Note: every value here is a machine-learned estimate of the named method's result; none was calculated or measured. Some random noise has been added.

According to surrogate r2SCAN, the segregation energy (minimum dopant energy over interface sites minus its energy within the semiconductor) for interstitial S at the interface of Hf3Si2 (U3Si2 type) on Si(111) (remark: an idealized interface) equals -1.9 eV.
The binding energy (cost of moving the two defects far apart, all species neutral) obtained with surrogate HSE06 for the 1NN complex of an interstitial Mo atom with the Mn interstitial in HfO2 (Pca21) is 1.0 eV.
This section concerns an interstitial Sc atom as a nearest neighbour of P substituting for Si in SiGe (F-43m) (remark: all defects neutral), whose defect-defect binding energy in surrogate HSE06 is 0.6 eV.
The surrogate HSE06 binding energy (neutral pair relative to its separate neutral parts, positive if bound) for interstitial W as a nearest neighbour of the Li_Ge substitutional defect in SiGe, ordered as zinc blende (the real alloy is random) is 1.92 eV.
For the N_i defect at the plane of contact between V3Ir (relaxed from COD 1523683) and Si(001) (remark: an idealized interface), the segregation energy (energy change on moving the dopant from inside the semiconductor to its most stable interface site) expected from surrogate r2SCAN is -2.3 eV.
In the case of interstitial C where Pt2Ga3 meets Si(111) (remark: an idealized interface), the dopant segregation energy from surrogate r2SCAN is -0.9 eV.
In the surrogate HSE06 description of Mn at an interstitial site attached to a dopant-vacancy complex of composition SnV in Si (Fd-3m), the neutral-interstitial binding energy is 2.27 eV.
What does surrogate r2SCAN give for the bulk-to-interface transfer energy (dopant energy at the best interface site minus that in the semiconductor) of interstitial Mn located at the Ge(110)/TiN boundary (remark: an idealized interface)? about -3.6 eV.
The entry for Co on a host lattice site and the Cl_i defect on neighbouring sites in germanium records the surrogate HSE06 binding energy (drop in energy from two distant neutral defects to one neutral pair) as about 0.82 eV.
